CaPdPtSi2 (space group I-4m2) / ML-r2SCAN meta-GGA / imaginary part of the interband dielectric function at 3 eV 6.38
LaScCuZn (space group P4mm) / ML-r2SCAN meta-GGA / imaginary part of the interband dielectric function at 3 eV 9.5
MoFeRhGe (space group C2) / ML-r2SCAN meta-GGA / imaginary part of the interband dielectric function at 3 eV 22.8
ScPtCu2 (space group I-4m2) / ML-r2SCAN meta-GGA / imaginary part of the interband dielectric function at 3 eV 16.7